The following values are all machine-learning estimates of the named functional's results, rather than calculations or measurements. Some random noise has been added.

The ML-HSE06 value of the binding energy (positive if they attract) (between neutral defects) for Nb on Al's site next to interstitial F in theta-Al2O3 (C2/m) is about 6.2 eV.
The predicted pairing energy (energy released on pairing) for neutral pair from neutral constituents for the Pd_Si-B_Si complex in sinoite (disilicon dinitride oxide), using ML-HSE06, is 1.9 eV.
Next is a silicon–palladium defect pair (Si_N–Pd_Ga) in gallium mononitride, where ML-HSE06 puts the binding energy (positive if they attract) (between neutral defects) at 3.1 eV.
Estimated interfacial work of separation for the Sn (100)/ZrSiO4 (100) stack with 1.0e15 B atoms per square centimetre between the layers (remark: this method failed a lab check: a work of adhesion's change between two substrates) (ML-r2SCAN+rVV10): about 0.90 J/m2.
System: a substitutional Cd atom neighboring the Mn interstitial in Ge; functional: ML-HSE06; pairing energy for neutral pair from neutral constituents (energy released on pairing): 1.5 eV.
The predicted interfacial dopant segregation energy for vanadium at an interstitial site placed at the EuSi2-on-Si (100) interface (remark: an idealized interface), using ML-r2SCAN, is -2.8 eV.
As for F on a lattice site paired with interstitial Cu (F_Si–Cu_i) in diamond cubic Si, the E_b (energy released on pairing) for neutral pair from neutral constituents with ML-HSE06 comes out at 2.06 eV.
In ML-HSE06, the binding energy of the complex (neutral defects, positive = bound) associated with the V_As–Y_Ga center in CuAu-I ordered In0.5Ga0.5As (an ordered alloy) is 1.1 eV.
ML-HSE06 | the B-Br pair (B_i–Br_O) in A-lanthana | pairing energy (positive if bound) for neutral pair from neutral constituents | -0.1 eV
For the pairing energy for neutral pair from neutral constituents (positive means attraction) of a pair made of an aluminum atom occupying an indium lattice site and an oxygen interstitial defect in zinc blende InP, ML-HSE06 yields 1.0 eV.
We report the ML-HSE06 overall binding energy for a dopant-vacancy complex of composition BiSn2V in diamond-cubic Ge (Fd-3m) (remark: all defects neutral) as 2.7 eV.
In ML-HSE06, the binding energy for neutral defects (positive = bound) associated with bromine incorporated on the arsenic sublattice next to an interstitial vanadium atom in GaAs is about 0.4 eV.
Checked the ML-HSE06 binding energy (positive if they attract) (between neutral defects) for a Co–Au defect pair (Co_i–Au_Si) in zinc-blende Si0.5Ge0.5 (an ordered alloy) and got 1.6 eV.
